Predictions of a model fitted to DFT for materials that may not exist

Q: What does ML-r2SCAN+rVV10 with HSE06 band edges give for Ir vacancy in CuSnIrS4 (Imma) (in the growth that favours it most) (remark: further charges may be stable)?
A: The formation energy with Fermi level in mid gap is 2.1 eV.

Q: What does ML-r2SCAN0 give for NiZn6Pd7F42 (P-1)?
A: The formation energy is -1.9 eV per atom.

Q: What does ML-r²SCAN give for non-crystalline Ni36B43Si21 (remark: a learned potential made the glass)?
A: The formation energy is 0.0 eV/atom.

Task: estimate the ML-HSE result for H at an interstitial site (H_i) in In4Co2Si3Sn4S18 (Pbam) (remark: further charges may be stable).
Answer: transition level above valence band (+1/0) 1.3 eV

Q: What does ML-r2SCAN+rVV10 with HSE06 band edges give for a MnTe (11-20) (P63/mmc)/HfO2 (001) (P42/nmc) stack?
A: The valence offset (film less substrate) is 4.4 eV.

Task: estimate the ML-r2SCAN+U result for YCr(BiO3)2 (R-3).
Answer: shear modulus 56 GPa

Task: estimate the ML-r²SCAN result for Sr8NiIn2 (C2/m).
Answer: formation energy -0.2 eV per atom

Task: estimate the ML-r2SCAN, quasi-harmonic to first order result for SnVO2 (Pnnm).
Answer: mean linear thermal expansion at 300 K by r2SCAN 11 10⁻⁶/K

Q: What does ML-r2SCAN with hybrid band edges give for an amorphous La0.6Sr0.4O1.3 gate dielectric on GaN (remark: a learned potential made the glass; this method failed a lab check)?
A: The electron barrier is 1.4 eV.

Q: What does ML-r2SCAN+U+rVV10 give for Nb4Cr3In3As3O28 (P321)?
A: The shear modulus is 52 GPa.

Task: estimate the ML model of a dielectric-dependent hybrid+SOC result for the Sr0.5Pb0.5HfO3/PbZrO3 interface on a (001) La0.5Bi0.5GaO3 substrate (remark: this method failed a lab check).
Answer: electron barrier from the first layer into the second -0.7 eV

Task: estimate the ML-r²SCAN result for a-Ta74Zr26 (remark: a learned potential made the glass).
Answer: formation energy 0.2 eV/atom

Task: estimate the ML-HSE result for the ordered Mg0.8Hg0.2S (1110) surface (I-4m2) (from the bulk band edges).
Answer: ionization potential 6.7 eV

Q: What does ML-r2SCAN+rVV10 give for the NdAlO3 (11-20) (R-3c)/SrPd5 (10-10) (P6/mmm) interface (remark: this method failed a lab check)?
A: The work of separation is 1.5 J/m².

Task: estimate the ML-r²SCAN result for amorphous Li48In31Si21 oxide (remark: a learned potential made the glass).
Answer: static dielectric constant 10

Task: estimate the ML-r²SCAN result for the CaHf3O7 (10-17) surface (R-3m).
Answer: surface energy 0.8 J/m²

Q: What does ML-r2SCAN, quasi-harmonic to first order give for Ho5Mg4Cu6Rh3Pb6 (P-6m2)?
A: The mean linear thermal expansion at 300 K by r2SCAN is 15 10⁻⁶/K.

Task: estimate the ML-DD-RSH-CAM with spin-orbit coupling result for Y12SnSi4S28 (P1).
Answer: estimated band gap 3.0 eV

Task: estimate the ML-r2SCAN+rVV10 result for non-crystalline Ge28Sb7Se65 (remark: a learned potential made the glass).
Answer: formation energy -0.2 eV/atom

Q: What does ML-RPBE give for the YSc2Pd2 (100) surface (P4/mbm)?
A: The adsorption energy of CH3 by RPBE is 0.1 eV.

Q: What does ML-r²SCAN give for KLa3Hf4As2Te2O24 (P-3)?
A: The shear modulus is 42 GPa.

Q: What does ML-r²SCAN give for the C7H4EuO5P (110) surface (Pna21)?
A: The surface energy is 0.4 J/m².

Task: estimate the ML-r2SCAN, quasi-harmonic to first order result for Rb2MgPd2O6 (P1).
Answer: mean linear thermal expansion at 300 K by r2SCAN 12 10⁻⁶/K

Q: What does an ML model of a dielectric-dependent hybrid+SOC give for the Ba0.5Pb0.5Zr0.5Sn0.5O3/PbSnO3 interface on a (001) BaSnO3 substrate (remark: this method failed a lab check)?
A: The hole barrier from the first layer into the second is -0.2 eV.